crystal  space group  case  functional  formation enthalpy [eV]
Cs2Pb2Se3  I213  neutral Se vacancy, Se-rich  ML-r²SCAN+rVV10  2.46